the NaNbO3–CaHfO3 heterointerface, (001) orientation, at the in-plane lattice constant of PrScO3 was studied in an ML model of a dielectric-dependent hybrid with spin–orbit coupling (remark: this method failed a lab check), where its conduction band offset of the second layer with respect to the first layer equals 3.0 eV. Within ML-r²SCAN, RuNiGaZr4Mg2La (Cm, No. 8) is found to have an ωp of 2.2 eV. Within ML-r²SCAN, a neutral Ge vacancy in Ga8Ge9Bi3Rh14 (Amm2) (Ge-rich) is found to have a formation energy of 1.4 eV. Within ML-r2SCAN+rVV10, CdTl12Li7I12Br8 (I4/mmm, No. 139) is found to have a CBM effective mass of 0.6 mₑ.